Estimates for ideal, clean interfaces

1. Th3P4(110) covered by Ag(111): surrogate r2SCAN+rVV10 (remark: this method failed a lab check: work of separation) work of separation W_sep 1.47 J m⁻²
2. BaGeF6(10-10) covered by RbAlF4(111): surrogate r2SCAN+rVV10 work of separation W_sep 0.42 J m⁻²